# ML estimates (not simulated directly)

Sr8Zn4Se9O3 [P21/m], Zn migration by the interstitial mechanism, charge: 2, path: the easiest
functional: ML-r²SCAN+rVV10 on a learned potential's paths
activation energy for migration: 0.6 eV

Sc7PaN8 [Fm-3m, cubic], nitrogen diffusion via vacancies, path: the easiest
functional: ML-r²SCAN on a learned potential's paths
activation energy for migration: 3.8 eV

Rh3Ge2O2 [R-3m, rhombohedral], oxygen diffusion via vacancies, path: the easiest
functional: ML-r²SCAN on a learned potential's paths
activation energy for migration: 1.7 eV

MgBeSiGeN4 [P41212, tetragonal], nitrogen diffusion via vacancies, ion charge: -3, path: the easiest
functional: ML-r²SCAN on a learned potential's paths
activation energy for migration: 1.7 eV

C13H10BrNO2 [P-1, triclinic], carbon diffusion via vacancies, ion charge: 2, path: the easiest
functional: ML-HSE06 on a learned potential's paths
activation energy for migration: 1.0 eV

RbScS2 [P63/mmc], S migration by the interstitial mechanism, path: the easiest
functional: ML-HSE06 on a learned potential's paths
activation energy for migration: 0.4 eV

Ba3Sc2P4 [Pnnm, orthorhombic], barium diffusion via vacancies, ion charge: 2, path: the easiest
functional: ML-HSE06 on a learned potential's paths
activation energy for migration: 0.8 eV

BaMnNbP2O10 [P-1, triclinic], barium diffusion via vacancies, ion charge: 2, path: the easiest
functional: ML-r²SCAN on a learned potential's paths
activation energy for migration: 1.8 eV